ML-r²SCAN+rVV10 predicts that C12H21CuN2Mo (P-1) has a hole mass of 12.2 m_e.

ML-r2SCAN meta-GGA predicts that As1 Ga2 In2 N3 (P2₁) has an electronic permittivity of 8.5.

ML-r2SCAN meta-GGA gives Cd1 O6 P1 Sb1 (P3̄1c) an energy of formation of -1.81 eV/atom.

ML-HSE06 hybrid DFT gives O on P's site in MgGeP2 (I-42d) (remark: further charges may be stable) a transition level above valence band (+1/0) of 0.65 eV.

ML-r2SCAN meta-GGA gives a (100)-oriented Hg2 Mg1 S1 Se2 surface (Cmc2₁) an ionization energy of 6.06 eV.

ML-r²SCAN+U gives O16 Rh11 (P4̄m2) an energy of formation of -0.90 eV/atom.

ML-r2SCAN meta-GGA predicts that the (010) surface of Ca2Pt3Ge5 (Ibam) has a surface energy of 0.87 J/m2.

ML-HSE06 hybrid DFT predicts that a Li dopant on a Zn site in Ca1 O6 Si2 Zn1 (C2/c) (remark: further charges may be stable) has a transition level above valence band (0/-1) of 0.77 eV.